Machine-learning estimates, not calculations

rhombohedral lanthanum aluminium oxide (R-3c), Sr_Al–Cl_O pair; ML-predicted HSE; binding energy Eb (energy cost of separating the pair) for (Cl_O-Sr_Al)^•• from Cl_O^• + Sr_Al^•: 0.45 eV
α-tin(II) oxide (P4/nmm), Zr_Sn–W_Sn pair; surrogate HSE; binding energy Eb (energy cost of separating the pair) for neutral pair from neutral constituents: 0.08 eV
monoclinic gallium sesquioxide, P_Ga–Cl_O pair; ML-estimated HSE; binding energy Eb (energy cost of separating the pair) for neutral pair from neutral constituents: 0.38 eV
zinc-blende boron nitride, Cr_i–C_B pair; ML-HSE; binding energy Eb (energy cost of separating the pair) for (C_B-Cr_i)^••• from C_B^• + Cr_i^••: -1.26 eV
rutile GeO2 (P42/mnm), B on Ge's site next to interstitial Co; surrogate HSE; binding energy Eb (energy cost of separating the pair) for (B_Ge-Co_i)^•• from B_Ge^× + Co_i^••: 2.19 eV
wurtzite AlN (P63mc), interstitial Li next to interstitial Li; ML-HSE; binding energy Eb (energy cost of separating the pair) for (Li_i-Li_i)^× from Li_i′ + Li_i^•: 1.48 eV
monoclinic hafnium(IV) oxide, P_Hf–La_Hf pair; ML-predicted HSE; binding energy Eb (energy cost of separating the pair) for (La_Hf-P_Hf)^× from La_Hf′ + P_Hf^•: 0.92 eV
monoclinic indium gallium zinc oxide (P2/m), W_In–Fe_In pair, an ordered alloy; estimated HSE; binding energy Eb (energy cost of separating the pair) for (Fe_In-W_In)^••• from Fe_In^× + W_In^•••: 0.11 eV
wurtzite zinc monoxide, Zn_i–Re_Zn pair; ML-HSE; binding energy Eb (energy cost of separating the pair) for EF at midgap: -1.45 eV
diamond-cubic germanium (Fd-3m), Si_Ge–In_Ge pair; ML-estimated HSE; binding energy Eb (energy cost of separating the pair) for EF at the VBM: 0 eV
zinc-blende ZnS (F-43m), Sc on Zn's site next to interstitial Cu; ML-HSE; binding energy Eb (energy cost of separating the pair) for (Sc_Zn-Cu_i)^•• from Sc_Zn^• + Cu_i^•: -0.19 eV
HfZrO4 (Pc), Ba on Zr's site next to Y on Zr's site, an ordered alloy; surrogate HSE; binding energy Eb (energy cost of separating the pair) for (Ba_Zr-Y_Zr)^•• from Ba_Zr^•• + Y_Zr^×: 0.25 eV
beta-trisilicon tetranitride (P63/m), O_i–Cr_i pair; estimated HSE; binding energy Eb (energy cost of separating the pair) for (Cr_i-O_i)′ from Cr_i^• + O_i′′: 2.17 eV
4H-carborundum (P63mc), O_i–Na_C pair; ML-HSE; binding energy Eb (energy cost of separating the pair) for (Na_C-O_i)^••• from Na_C^••• + O_i^×: 2.11 eV
cuprite (red copper oxide), As_O–Al_Cu pair; ML-estimated HSE; binding energy Eb (energy cost of separating the pair) for (Al_Cu-As_O)′ from Al_Cu^× + As_O′: 0.37 eV
zinc-blende gallium monoarsenide (F-43m), Si_As–Sc_Ga pair; ML-estimated HSE; binding energy Eb (energy cost of separating the pair) for (Sc_Ga-Si_As)′ from Sc_Ga^× + Si_As′: -0.11 eV